Estimates, from a fitted model

# ML-estimated bulk modulus [gigapascals]; ML-estimated enthalpy of formation ΔH_f [eV/atom]; ML-estimated mean atomic volume [Å³]; ML-estimated total thermal conductivity [W/(m K)]; ML-estimated modulus of elasticity [gigapascals]
LaPtSe3 80, -1.29, 23.2, 1.41, 83
Ta2GeC 240, -0.54, 13.87, 28.7, 277
MgSiGeO5 140, -2.75, 10.53, 4.87, 206
Nb0.6Co2.4Sn0.9 180, -0.19, 13.72, 11.4, 175
As0.67Pt0.33 210, -0.61, 17.68, 16.9, 237
FeP2O4 56, -1.93, 12.93, 3.21, 75
Te3Sn 27, -0.17, 32.3, 3.62, 32.3
Lu2Ir2Ru3O13 220, -1.76, 11.25, 6.9, 202
Zn4Ag6Ge3S13 62, -0.52, 21.2, 0.67, 58
Y2ZnO4 140, -3.32, 14.17, 6.1, 160
LaVSbRu 100, -0.64, 21.0, 3.17, 106
Ti0.88Hf0.12H2 130, -0.48, 7.54, 17.4, 101
Li2Sc2Si3 78, -0.62, 16.57, 7.8, 137
Mn2GaP 100, -0.44, 13.99, 9.2, 148
GeMoO4 220, -1.97, 10.32, 7.6, 278
Li0.5Mn4.5TeO6 110, -1.82, 12.43, 2.39, 105
Cr2SiS4 47, -0.85, 18.62, 2.11, 81
Ba2ZrGeO6 (Fm-3m) 170, -3.16, 13.45, 5.4, 255
Na3InF6 42, -2.94, 13.57, 2.83, 54
Na2MgSi (#194) 31, -0.18, 24.3, 2.44, 43.5
Fe2Hf0.94Ti0.06 170, -0.29, 14.34, 15.5, 210
Cd2Ru2Br7 25, -0.70, 26.9, 1.14, 31.1
BiO(AsO4) 60, -1.16, 14.26, 5.1, 89
YbNi13 (#226) 180, -0.12, 11.91, 49.9, 207
PO2F 15, -2.41, 14.11, 3.27, 25.5
CsSiNO 52, -1.91, 17.60, 2.57, 66
Sc6WSe11 61, -1.59, 22.9, 1.75, 82
P2SbO 32, -0.61, 20.1, 6.5, 53
Zr3B7W 250, -0.87, 10.16, 45.1, 501
K2NdH7SO9 32, -1.75, 11.69, 0.86, 33.7
Ba3Cu7B6O19 56, -2.10, 12.74, 3.39, 72
Mg0.3Mn0.7S 69, -1.24, 18.20, 2.86, 92